Values estimated by a neural network for known or invented materials (not calculations).

1. AuCo8Mg8Rh3Sc8Ti4 (space group P-4m2), neutral titanium vacancy, titanium-rich environment: ML-r²SCAN formation energy E_f 1.9 eV
2. BiO4P (space group I4_1/amd), Bi/P site exchange, charge: 0: ML-r²SCAN formation energy of a close antisite pair 5.2 eV
3. LiO8Zn4 (space group Pna2_1), calculated at 300 K: ML-r²SCAN+U κL (isotopically pure) 4 W/(m K)
4. LaN8Y7 (space group P6_3mc), yttrium vacancy: ML-r²SCAN with HSE06 band edges (remark: further charges may be stable) (-/0) level relative to the valence band maximum 0.6 eV
5. glassy zirconium silicon oxynitride (Si/(Zr+Si) = 0.21, N/(N+O) = 0.43): ML-r²SCAN+rVV10 (remark: a learned potential made the glass) E_form -2.6 eV per atom
6. amorphous SiO2/HfO2 with a mixed-oxide dipole layer (75% Tc, 25% Eu): ML-r²SCAN (remark: a learned potential made the glass; this method failed a lab check; the HfO2 is largely crystalline) ΔVt -0.28 V
7. BeW (space group Cmcm): ML-r²SCAN average linear thermal expansion coefficient at 300 K 6 ppm/°C
8. Na(110) (Im-3m)/BN(100) (F-43m): ML-r²SCAN+rVV10 (remark: this method failed a lab check) interface separation energy 1.4 J m⁻²
9. glassy Ga0.34Zn0.34In0.32O1.33: ML-r²SCAN+rVV10 (remark: a learned potential made the glass) modulus of elasticity in tension 102 GPa
10. LiCl(100) (Fm-3m)/MgSiAs2(101) (I-42d) heterojunction: ML-r²SCAN+rVV10 with HSE06 band edges VBO (LiCl relative to MgSiAs2) -3.7 eV
11. Au(100)/monolayer PtS2 contact: ML-r²SCAN+rVV10 unrelaxed work of separation W_sep 0.9 J m⁻²
12. BrF6Fr (space group R-3): ML-r²SCAN effective mass of a hole (m*h) 12 mₑ
13. Pb2Se4Zr (space group Fdd2): ML-r²SCAN+rVV10 incompressibility 42 GPa
14. Mg3N7Zr4 (space group C2/m), (010) surface plane: ML-r²SCAN electron work function 2.4 eV
15. Ag2Au8Mg (space group C2/m): ML-r²SCAN incompressibility 133 GPa
16. Se in Ru at 650 K: ML-r²SCAN GB segregation free energy -1.2 eV
17. Be4HgS5 (space group R-3m): ML-HSE predicted VBM–CBM gap 2.0 eV
18. C16H2Br2F10N4 (space group P-1): ML-r²SCAN+rVV10 (remark: without LO-TO splitting) highest-frequency Γ mode without LO–TO splitting 2467 cm⁻¹
19. AgSbO3/Ba0.5Sr0.5TiO3, pseudomorphic on BiAl0.75Sc0.25O3(001): an ML model of a dielectric-dependent hybrid with spin–orbit coupling (remark: this method failed a lab check) CBO (Ba0.5Sr0.5TiO3 relative to AgSbO3) 1.9 eV
20. Al14Bi8MoRuS36 (space group P2): ML-r²SCANh predicted VBM–CBM gap 1.4 eV
21. CuF8Ta (space group P2_12_12), (011) surface plane: ML-r²SCAN γ_surf 0.3 J m⁻²
22. Pnma LaBO3(101) on I-42m Cu2HgSiTe4(001): ML-r²SCAN+rVV10 with HSE06 band edges VBO (LaBO3 relative to Cu2HgSiTe4) -2.9 eV
23. Be2HfN4Si (space group Pmn2_1): ML-r²SCAN Tr(κL)/3 of the isotopically pure material at 300 K (BTE, r2SCAN functional) 15 W/(m K)
24. La0.5Bi0.5Al0.25Sc0.75O3/YAl0.5Lu0.5O3, pseudomorphic on PrScO3(001): an ML model of a dielectric-dependent hybrid with spin–orbit coupling (remark: this method failed a lab check) VBO (La0.5Bi0.5Al0.25Sc0.75O3 relative to YAl0.5Lu0.5O3) 0.4 eV
25. glassy Ni0.14Ge0.25Si0.08Te0.19Se0.34: an ML model of a learned potential density 4.5 g/cm³
26. crystalline Zr3WC4 gate electrode on a-ZrO2: ML-r²SCAN (remark: a learned potential made the glass; this method failed a lab check) gate electrode EWF 4.0 eV
27. glassy Si0.61Al0.25Ca0.14O1.735: ML-r²SCAN+rVV10 (remark: a learned potential made the glass) modulus of elasticity in tension 75 GPa
28. C12H18O6 (space group R-3): ML-r²SCAN+rVV10 electron effective mass 4 mₑ
29. AlAs0.8125P0.1875/In0.3125Ga0.6875As on GaAs0.5Sb0.5(001): ML-HSE06 with spin–orbit coupling (remark: this method failed a lab check) VBO (AlAs0.8125P0.1875 relative to In0.3125Ga0.6875As) -0.5 eV
30. BaF6Zr (space group P-1), (010) surface plane, from the bulk band edges: ML-HSE ionization potential (IP) 10.5 eV
31. SrSn0.25Ti0.75O3/AgNb0.25Sb0.75O3, pseudomorphic on La0.5Bi0.5ScO3(001): an ML model of a dielectric-dependent hybrid with spin–orbit coupling (remark: this method failed a lab check) CBO (AgNb0.25Sb0.75O3 relative to SrSn0.25Ti0.75O3) -1.2 eV
32. Mo4Cr3 (space group I4/mmm), (111) surface: ML-r²SCAN γ_surf 3.0 J m⁻²